BaMn2Ru4O11 (space group P63mc) / ML-r²SCAN / modulus of elasticity in shear 66 GPa
Ag3S2 (space group Fdd2), (111) surface / ML-vdW-DF-cx / vacuum work function 5.49 eV